Neural-network predictions for materials that may not exist.

We ran ML-r2SCAN+rVV10 shifted to the HSE06 gap on monoclinic H6TeO6 and found that its predicted absorption onset relative to the band gap is 0.425 eV.